Estimates, from a fitted model

Columns: ML-estimated bulk modulus [GPa]; ML-estimated polycrystalline Young's modulus [GPa]; ML-estimated atomic volume Ω [Å³]
Na3Br2Cl5: 15, 16.2, 26.3
K24Si136: 80, 127, 20.1
Pb3MgNb2S9: 45, 59, 22.4
NaMoSe3 (Pnma): 29, 33.8, 24.1